Machine-learning estimates, not calculations

- film of cubic holmium monotelluride (100) on hexagonal cobalt (0001): ML-r2SCAN+rVV10 work of separation 2.14 J/m²
- I-42d SiO2(001) on P212121 Ag2GeO3(001): ML-r2SCAN+rVV10 work of separation 2.14 J/m²